# A fitted model's guesses for materials that may not exist (not calculations)

Task: estimate the ML-r2SCAN result for HfTiNbSn [P4/mmm].
Answer: shear modulus 53 GPa